Surrogate-model predictions

{"formula": "monoclinic ZrO2", "sg": "P21/c", "case": "C on Zr's site next to interstitial vanadium (V, which isn't a vacancy)", "xc": "surrogate HSE06 hybrid DFT", "pairing energy ((C_Zr-vanadium_i)^+3 from C_Zr^0 + vanadium_i^+3, > 0 is attractive) [eV]": 1.98}
{"formula": "monoclinic gallium sesquioxide", "case": "defect pair of a vacancy on the O sublattice and a substitutional Sr impurity at the Ga site (V_O–Sr_Ga)", "xc": "surrogate HSE06 hybrid DFT", "pairing energy ((Sr_Ga-V_O)^+1 from Sr_Ga^-1 + V_O^+2, > 0 is attractive) [eV]": 1.77}
{"formula": "c-elemental silicon", "case": "defect pair of Co at an interstitial site and a substitutional Au dopant (Co_i–Au_Si)", "xc": "estimated HSE06 hybrid DFT", "pairing energy (Fermi level at the conduction band minimum, > 0 is attractive) [eV]": 1.36}
{"formula": "wurtzite aluminium nitride", "sg": "P63mc, #186", "case": "defect pair of a substitutional O impurity at the N site and a substitutional Mn impurity at the Al site (O_N–Mn_Al)", "xc": "surrogate HSE06 hybrid DFT", "pairing energy ((Mn_Al-O_N)^+1 from Mn_Al^0 + O_N^+1, > 0 is attractive) [eV]": 0.35}